ML estimates for known or invented materials (not calculations).

At the ML-r2SCAN+rVV10 level, a P2₁3 CoSi(100)/C2/m Ga₄GeO₈(201̄) junction (remark: this method failed a lab check) shows a work of separation (WoS) of 0.82 J/m².
According to ML-r2SCAN with HSE06 band edges, Si(001) with a CrB overlayer (remark: this method failed a lab check) has a ΦBn of 0.57 eV.
According to ML-r2SCAN, CsAlS2 (I4/mcm) has a hole eff. mass of 1.78 m0.
At the ML-r2SCAN level, MgZrBeS5 (Cc) (temperature: 300) shows an isotope-pure κph at room temperature, averaged over directions (BTE, r2SCAN) of 3.6 W/(m·K).
At the ML-r2SCAN level, a neutral Rh vacancy in HfRh₃B₄ (P6₃/m) (Rh-rich) shows a formation energy of 2.41 eV.
According to ML-r2SCAN+U, BaCr₂(As₂O₇)₂ (P1̄) has a modulus of rigidity (G) of 44.7 GPa.
At the ML-r2SCAN level, AuInBS₃ (Cmcm) shows a me* of 0.53 m0.
At the ML-r2SCAN level, Mo2ZrPd8 (C2/m) shows an estimated energy gap of 0.00 eV.